| Compound | Symmetry | Theory | K<sub>0</sub> [GPa] |
|---|---|---|---|
| BaNdZn<sub>3</sub>GaO<sub>7</sub> | P6<sub>3</sub>mc | ML-r2SCAN | 123 |
| Be<sub>6</sub>SiO<sub>8</sub> | P-6m2 | ML-r2SCAN | 217 |
| Sc<sub>3</sub>Mg<sub>3</sub>In<sub>8</sub>Bi<sub>2</sub> | Pm-3m | ML-PBEsol | 57 |
| Si21Te2As2Ir11 | Cm | ML-r2SCAN | 168 |
| CaY<sub>3</sub>O<sub>2</sub>Ru<sub>2</sub> | P3m1 | ML-r2SCAN | 110 |
| Rh<sub>2</sub>PtZn | P4/mmm | ML-r2SCAN | 233 |
| AgCoTeSe<sub>3</sub> | P2<sub>1</sub>/m | ML-r2SCAN+rVV10 | 41.6 |
| Hf<sub>3</sub>Mn<sub>9</sub>Rh<sub>4</sub>S<sub>4</sub> | P4/mmm | ML-r2SCAN | 98 |
| Ti<sub>2</sub>V<sub>3</sub>Al<sub>2</sub> | C2/m | ML-r2SCAN | 115 |
| Sr5Hf6V2O4 | C2/m | ML-r2SCAN | 68 |
| Ti<sub>3</sub>Mn<sub>5</sub>Nb<sub>2</sub>SiRh<sub>3</sub> | C2/m | ML-r2SCAN | 167 |
| Th<sub>8</sub>C<sub>9</sub>S<sub>3</sub> | Pnma | ML-r2SCAN | 124 |
| Ca<sub>6</sub>La<sub>7</sub>Rh<sub>2</sub>N<sub>3</sub> | Pmma | ML-r2SCAN | 38.1 |
| Zr<sub>2</sub>B<sub>2</sub>GeSi | P-4 | ML-r2SCAN | 157 |
| HgAl2GeSb4 | I-42m | ML-r2SCAN+rVV10 | 54 |
| Pd<sub>6</sub>PtAg<sub>2</sub> | C2/m | ML-r2SCAN | 170 |
| Ta<sub>4</sub>As<sub>3</sub> | C2/m | ML-PBEsol | 176 |
| Y<sub>2</sub>NiSn<sub>2</sub> | C2/m | ML-r2SCAN | 82 |
| Sc<sub>2</sub>FeCuPt<sub>2</sub> | I4/mmm | ML-r2SCAN | 144 |
| Al<sub>7</sub>P<sub>3</sub>Se<sub>8</sub>S<sub>4</sub> | C2/m | ML-r2SCAN | 20.6 |
| Ir<sub>16</sub>ZnSi<sub>15</sub> | Cm | ML-r2SCAN | 224 |
| Ti5ZnB8 | P-6m2 | ML-r2SCAN | 214 |
| HfAlN | P4/nmm | ML-r2SCAN | 175 |
| Tl<sub>2</sub>Cr<sub>4</sub>O<sub>7</sub> | P2<sub>1</sub>/m | ML-r2SCAN | 81 |
| LaThB<sub>4</sub>C<sub>2</sub> | Pbam | ML-r2SCAN | 168 |
| Ca<sub>2</sub>RhPd<sub>3</sub>Ge<sub>4</sub> | P-4m2 | ML-r2SCAN | 106 |
| Y<sub>3</sub>In<sub>3</sub>NiSn<sub>2</sub> | P-62m | ML-r2SCAN | 73 |
| HfTi<sub>3</sub>Ru<sub>4</sub> | Im-3m | ML-r2SCAN | 227 |
| La<sub>3</sub>NiIr<sub>2</sub> | P1 | ML-r2SCAN | 75 |
| VMo<sub>2</sub> | Fd-3m | ML-r2SCAN | 244 |
| La<sub>5</sub>NiSb<sub>2</sub> | Pnma | ML-r2SCAN+rVV10 | 50.2 |
| HfAg<sub>3</sub>In<sub>2</sub> | P4/mmm | ML-r2SCAN | 96 |